Surrogate-model predictions

{"formula": "film of P4_2/mnm MoO2(100) on I-42d SiO2(100)", "xc": "ML-r2SCAN+rVV10", "remark": "this method failed a lab check: work of separation", "work of separation [J/m²]": 2.6}
{"formula": "P63/mmc Ti2AlN(0001) on P63/mcm Hf5Ge3(0001)", "xc": "ML-r2SCAN+rVV10", "work of separation [J/m²]": 4.1}
{"formula": "film of P-6m2 GaSe(0001) on I4/mmm BaO2(110)", "xc": "ML-r2SCAN+rVV10", "work of separation [J/m²]": 0.3}
{"formula": "P63/mmc SrCuAs(0001) on P-62m CaAgAs(0001)", "xc": "ML-r2SCAN+rVV10", "work of separation [J/m²]": 1.9}
{"formula": "Fm-3m MnO(100) on I4/mcm CsN3(112)", "xc": "ML-r2SCAN+rVV10", "work of separation [J/m²]": 0.6}
{"formula": "P63/mmc Be(0001) on P42/mmc PtS(110)", "xc": "ML-r2SCAN+rVV10", "remark": "this method failed a lab check: work of separation", "work of separation [J/m²]": 2.2}
{"formula": "film of Pm-3m HoTl(111) on Pmmn TaNi3(100)", "xc": "ML-r2SCAN+rVV10", "work of separation [J/m²]": 3.1}
{"formula": "Pm-3n Nb3Au(110) on Pm-3m LaZn(110)", "xc": "ML-r2SCAN+rVV10", "work of separation [J/m²]": 3}
{"formula": "film of Im-3m W(100) on Pa-3 PdSb2(110)", "xc": "ML-r2SCAN+rVV10", "work of separation [J/m²]": 3.7}
{"formula": "Pm-3m CuAu3(111) on R-3m B13C2(0001)", "xc": "ML-r2SCAN+rVV10", "work of separation [J/m²]": 2.9}
{"formula": "film of P4/mmm SrNb4O6(001) on Pnma SrHfO3(010)", "xc": "ML-r2SCAN+rVV10", "remark": "this method failed a lab check: work of separation", "work of separation [J/m²]": 2.9}
{"formula": "film of Pm-3m NbIr3(110) on Fd-3m ZnAl2O4(110)", "xc": "ML-r2SCAN+rVV10", "remark": "this method failed a lab check: work of separation", "work of separation [J/m²]": 2.3}
{"formula": "film of Pm-3m NiAl(110) on F-43m CuI(100)", "xc": "ML-r2SCAN+rVV10", "remark": "this method failed a lab check: work of separation", "work of separation [J/m²]": 0.8}
{"formula": "P-3m1 CaMg2Sb2(0001) on R-3m BaSiF6(11-20)", "xc": "ML-r2SCAN+rVV10", "work of separation [J/m²]": 0.5}
{"formula": "film of P-3m1 Zr5Te6(10-10) on P-3m1 Pd3P2S8(0001)", "xc": "ML-r2SCAN+rVV10", "remark": "this method failed a lab check: work of separation", "work of separation [J/m²]": 0.9}
{"formula": "film of P4/nmm Ta2Se(001) on Pm-3m Ni3Si(100)", "xc": "ML-r2SCAN+rVV10", "work of separation [J/m²]": 2}